ML estimates:

We ran an ML model of a dielectric-dependent hybrid+SOC on NaTa0.75Nb0.25O3/NaSbO3 on SrTiO3(001) (remark: this method failed a lab check) and found that its CBO (NaSbO3 − NaTa0.75Nb0.25O3) is -1.26 eV. When an Ag_i center in Ga2SiSe (space group I-42d, no. 122) is calculated with an ML model of the study of a defect (r²SCAN, against HSE06's band edges) (remark: further charges may be stable), the E_f(defect) at EF = (EV + EC)/2 for the most favorable chemical potentials is 1.91 eV. We ran ML-RPBE on perovskite CaIrO3(010) surface and found that its adsorption energy of OH calculated with the RPBE functional is 0.26 eV. We ran an ML model of a learned potential on a-Se81Ge11Sb8 and found that its mass density is 4.29 g/cm3. When Na2BeF4 (space group P2_1/c, no. 14) is calculated with ML-hybrid DFT (HSE06), the predicted bandgap energy is 9.46 eV. We ran ML-r²SCAN+rVV10 with HSE06 band edges on the F-43m BAs(110)/P4_2/mnm MnF2(110) interface and found that its VBO (BAs − MnF2) is 2.42 eV. When a-ZrO2-Ta2O5-Al2O3 (molar ratio 80.2:10.2:9.6) is calculated with ML-DFT (r2SCAN) (remark: a learned potential made the glass), the εs is 20.8. We ran ML-r²SCAN+rVV10 on the P-42_1m BaTe3(001)/P4/nmm Bi2OSe2(001) interface (remark: this method failed a lab check) and found that its work per unit area to separate the interface into two free surfaces is 0.23 J m-2. We ran ML-DFT (r2SCAN) on ZnS(110) covered by ZrPd3 and found that its interface energy is 1.09 J m-2. When InGaSe2S (space group Cmc2_1, no. 36) is calculated with ML-DFT (r2SCAN), the mh is 0.94 m0. When the (101) surface of Sr2BiBr (space group I41/amd) (from the bulk band edges) is calculated with ML-hybrid DFT (HSE06), the VBM depth below vacuum is 3.38 eV. We ran ML-DFT (r2SCAN) on W53Ni35Ba12 metallic glass (remark: a learned potential made the glass) and found that its mass density is 12.74 g/cm3. We ran ML-r²SCAN+rVV10 with HSE06 band edges on the Pmc2_1 ScAlN2(100) [wurtzite (11-20)]/Pmn2_1 Cu2MgSiS4(110) interface and found that its VBO (ScAlN2 − Cu2MgSiS4) is -0.28 eV. When Th2TeH14C8O7(100) surface (space group Pm, no. 6) (from the bulk band edges) is calculated with ML-DFT (r2SCAN), the VBM depth below vacuum is 5.12 eV. We ran ML-DFT (r2SCAN) on a-Al2O3-SiO2 (36.1 mol% SiO2, balance Al2O3) (remark: a learned potential made the glass) and found that its energy of formation is -3.07 eV per atom. When the Hg0.6875Zn0.1875Cd0.125S0.1875Te0.8125–HgMgTe (Hg content 12.5%) heterointerface grown on CdTe(001) is calculated with ML-HSE06+SOC (remark: this method failed a lab check), the VBO (Hg0.6875Zn0.1875Cd0.125S0.1875Te0.8125 − Hg0.125Mg0.875Te) is 0.77 eV.